Estimated by a model fitted to DFT

compound & space group & system & theory & remark & result \\
\hline
rhombohedral lanthanum aluminum oxide & R-3c & Hf substituting for Al adjacent to P substituting for O (Hf$_\text{Al}$–P$_\text{O}$) & surrogate hybrid DFT (HSE06) & shallow levels aren't counted & transition level (0/+2) above E$_v$ 2.24 eV \\
hafnium dioxide & Pca2$_1$ & interstitial Br diffusion, polar orthorhombic, triply positive & ML-DFT (r2SCAN) & - & migration barrier 1.6 eV \\
SiC & P63mc & N migration by the vacancy mechanism, 4H, on Si's site, paired with a vacancy of Si, charge -1 & ML-predicted hybrid DFT (HSE06) & - & migration barrier 6.64 eV \\
cubic zinc telluride & - & Sr substituting for Zn adjacent to a H interstitial (Sr$_\text{Zn}$–H$_\text{i}$) & ML-hybrid DFT (HSE06) & - & pairing energy (Sr$_\text{Zn}^{0}$ + H$_\text{i}^{+1}$ → (Sr$_\text{Zn}$-H$_\text{i}$)$^{+1}$, energy released on pairing) 0.28 eV \\
elemental silicon-I & - & substitutional vanadium impurity adjacent to a vanadium interstitial & estimated hybrid DFT (HSE06) & shallow levels aren't counted & donor level (0/+1) above E$_v$ 0.7 eV \\
monoclinic zirconium oxide & - & Cl substituting for O adjacent to a native Zr interstitial (Cl$_\text{O}$–Zr$_\text{i}$) & ML-hybrid DFT (HSE06) & shallow levels aren't counted & double donor level (+1/+2) below E$_c$ 1.01 eV \\
alpha-quartz silicon dioxide & - & C substituting for Si adjacent to Lu substituting for Si (C$_\text{Si}$–Lu$_\text{Si}$) & ML-predicted hybrid DFT (HSE06) & - & pairing energy (neutral defects, energy released on pairing) 1.45 eV \\
zincblende zinc(II) selenide & F-43m & In substituting for Zn adjacent to Zr substituting for Zn (In$_\text{Zn}$–Zr$_\text{Zn}$) & ML-hybrid DFT (HSE06) & - & pairing energy (In$_\text{Zn}^{+1}$ + Zr$_\text{Zn}^{+2}$ → (In$_\text{Zn}$-Zr$_\text{Zn}$)$^{+3}$, energy released on pairing) -0.61 eV \\
alpha-Al2O3 & R-3c & interstitial H next to interstitial N & estimated hybrid DFT (HSE06) & - & pairing energy (neutral defects, energy released on pairing) 4.46 eV \\
beta-Ga2O3 & C2/m & Sb on Ga's site next to a vacancy of O & estimated hybrid DFT (HSE06) & - & pairing energy (Fermi level at the host's own trapped hole's level, energy released on pairing) -1.5 eV \\
β-Si3N4 & P63/m & Zr on Si's site next to interstitial Be & ML-predicted hybrid DFT (HSE06) & - & pairing energy (neutral defects, energy released on pairing) 1.25 eV \\
alpha-gallium(III) nitride & - & Y substituting for Ga adjacent to a native Ga interstitial (Y$_\text{Ga}$–Ga$_\text{i}$) & ML-predicted hybrid DFT (HSE06) & - & pairing energy (Y$_\text{Ga}^{0}$ + Ga$_\text{i}^{+1}$ + 2 e⁻ → (Y$_\text{Ga}$-Ga$_\text{i}$)$^{-1}$, energy released on pairing) 0.54 eV \\